| Crystal | Symmetry | Functional | Result |
|---|---|---|---|
| Ca2La4Te2W | P-62m | ML-r²SCAN+rVV10 | E_coh with spin-orbit coupling 4.44 eV/atom |
| Ba3Mo2O9 | R-3m | ML-r²SCAN | estimated direct gap E_g,dir with spin-orbit coupling included 2.98 eV |
| Ag₄Zn₄Y₃ | Immm | ML-r²SCAN | reflectivity for light of wavelength 450 nm 47.7 % |
| ScGeBr₂Cl₄ | C2 | ML-r²SCAN+rVV10 | electron effective mass along the c axis 4.3 m_0 |
| Bi₈Ga₁₅CuP₈ | C2 | ML-r²SCAN+rVV10 | cohesive energy per atom 3.25 eV/atom |
| C7H13RuNO9 | P-1 | ML-r²SCAN+U+rVV10 | fractional change in magnetic moment per fractional change in volume 0.03 |
| Ca3SeO6 | R3 | ML-r²SCAN | CB1–CB2 separation 2.98 eV |
| KBe6ScTe8 | P-3m1 | ML-DD-r²SCANH with spin-orbit coupling | energy by which the lowest direct gap exceeds the band gap with the DD-r2SCANH functional 0.134 eV |